| compound | symmetry | method | enthalpy of formation [eV atom⁻¹] |
|---|---|---|---|
| ordered Zr2In2Si0.5Sn1.5P | I4/mmm | ML-r2SCAN meta-GGA | -0.55 |